Estimates for ideal, clean interfaces

Calculations on Cmc2_1 WP2(021) on P6_3/mmc NiSb(10-10) with estimated r²SCAN+rVV10 yield a W_sep of 1 J/m^2. Calculations on Sc(0001) on YTaO4(−111) (M′-fergusonite structure) with estimated r²SCAN+rVV10 (remark: this method failed a lab check: a work of adhesion's change between two substrates) yield a W_sep of 2.2 J/m^2. Calculations on Pm-3m BaSnO3(100) on Pmc2_1 AlGaN2(100) [wurtzite (11-20)] with estimated r²SCAN+rVV10 yield a W_sep of 2.2 J/m^2. With estimated r²SCAN+rVV10, we obtain for P42/mnm RuO2(100) on Pm-3m Sc3InN(110) a W_sep of 4.5 J/m^2. With estimated r²SCAN+rVV10, we obtain for P-3m1 Ni2In3(10-10) on C2/c BiVO4(110) (remark: this method failed a lab check: work of separation) a W_sep of 0.9 J/m^2. With estimated r²SCAN+rVV10, we obtain for Fm-3m TiN(100) on I-43m Ca4Al6O13(100) (remark: this method failed a lab check: work of separation) a W_sep of 0.8 J/m^2. With estimated r²SCAN+rVV10, we obtain for Fm-3m Ni(110) on I4/mmm Pr2O2Te(103) (remark: this method failed a lab check: work of separation) a W_sep of 2 J/m^2. Calculations on Fdd2 Sr3As4(010) on P-3m1 TiS2(0001) with estimated r²SCAN+rVV10 yield a W_sep of 0.8 J/m^2.